Machine-learning estimates, not calculations

According to ML-estimated r2SCAN+rVV10, a cubic LuRh2 (110)/tetragonal TiH2 (101) stack has a work of separation of 3.07 J/m².

According to ML-estimated r2SCAN+rVV10, a cubic Pd3Sn (100)/tetragonal Hf2Si (211) stack has a work of separation of 4.33 J/m².

According to ML-estimated r2SCAN+rVV10, a monoclinic TiO (001)/NaCl-type LiI (110) stack (remark: this method failed a lab check: work of separation) has a work of separation of 0.89 J/m².

According to ML-estimated r2SCAN+rVV10, Al (001) bonded to Sn-terminated Zr2SnC (0001) (remark: this method has passed no lab check, and failed one on pairs that react) has a work of separation of 2 J/m².

According to ML-estimated r2SCAN+rVV10, a hexagonal PdTe (0001)/orthorhombic PtSi (101) stack has a work of separation of 2.55 J/m².

According to ML-estimated r2SCAN+rVV10, a body-centered cubic Ta (110)/rhombohedral LiPb (11-20) stack has a work of separation of 2.17 J/m².

At the ML-estimated r2SCAN+rVV10 level, Fm-3m Al(110) on Pmmn Cu3Sn(021) shows a work of separation of 1.98 J/m².

According to ML-estimated r2SCAN+rVV10, a cubic Ni3Ge (100)/B2 SmRh (110) stack has a work of separation of 3.65 J/m².

At the ML-estimated r2SCAN+rVV10 level, a rock-salt ThGe (100)/tetragonal AlGaAs2 (100) [zincblende (110)] stack (remark: this method failed a lab check: work of separation) shows a work of separation of 1.17 J/m².

At the ML-estimated r2SCAN+rVV10 level, an orthorhombic BaAg2 (011)/β-BeO2H2 (011) stack (remark: this method failed a lab check: work of separation) shows a work of separation of 0.6 J/m².

At the ML-estimated r2SCAN+rVV10 level, a tetragonal Ti4O5 (001)/D03-ordered Fe3Al (100) stack shows a work of separation of 3.95 J/m².

At the ML-estimated r2SCAN+rVV10 level, P4/mcc NbTe4(110) on P213 RhSi(110) shows a work of separation of 1.05 J/m².

According to ML-estimated r2SCAN+rVV10, a cubic Ca3SnO (110)/tetragonal BaS3 (001) stack has a work of separation of 1.83 J/m².

According to ML-estimated r2SCAN+rVV10, an orthorhombic NiSi (011)/tetragonal TiAl (110) stack has a work of separation of 3.1 J/m².

According to ML-estimated r2SCAN+rVV10, a rhombohedral Sb (0001)/cubic CdSe (110) stack (remark: this method failed a lab check: work of separation) has a work of separation of 0.26 J/m².

According to ML-estimated r2SCAN+rVV10, a trigonal AgScSe2 (10-10)/orthorhombic SrH2 (001) stack has a work of separation of 1.06 J/m².